Values estimated by a neural network (not simulated directly).

ML-r²SCAN gives monoclinic CaYAs7H6Rh6 [Cm] a largest principal plasma frequency of 2.54 eV. ML-r²SCAN predicts that Mg2Ti6Mn9Ag6As9Rh3 [Amm2] has a largest principal plasma frequency of 2.14 eV. ML-r²SCAN predicts that tetragonal Hf5Mn4CoSi16Ni9 [P4/mmm] has a largest principal plasma frequency of 2.50 eV. ML-r²SCAN predicts that tetragonal F2Mn4GaAs3 [P-4m2] has a largest principal plasma frequency of 1.85 eV.